Estimates for ideal, clean interfaces

{"formula": "Fm-3m PtIn2(110) on Fm-3m CaF2(110)", "xc": "estimated r2SCAN+rVV10", "remark": "this method failed a lab check: work of separation", "work of separation [J m-2]": 0.42}
{"formula": "YZn(110)/Ba3SiO5(001)", "xc": "estimated r2SCAN+rVV10", "remark": "this method failed a lab check: work of separation", "work of separation [J m-2]": 1.22}